Output of a DFT surrogate for known or invented materials (not calculations)

formula & method & remark & electron barrier [eV] \\
\hline
ScNi$_{2}$ in contact with Si (111), with segregated Au & ML-r2SCAN with HSE06 band edges & this method failed a lab check & 0.4 \\